Estimates for ideal, clean interfaces

{"compound": "α-W(110) on top of CoGe(001)", "method": "ML-predicted r²SCAN+rVV10", "W_sep [J/m2]": 4.5}
{"compound": "Tm(0001) on top of Y5Ge3(10-10)", "method": "ML-predicted r²SCAN+rVV10", "W_sep [J/m2]": 2.5}
{"compound": "CuZn(110) on SrMoO3(110) (cubic perovskite structure)", "method": "ML-predicted r²SCAN+rVV10", "remark": "this method has passed no lab check, and failed one on pairs that react", "W_sep [J/m2]": 1.1}
{"compound": "BaNbO3(110) on top of BiOBr(001)", "method": "ML-predicted r²SCAN+rVV10", "remark": "this method failed a lab check: work of separation", "W_sep [J/m2]": 0.7}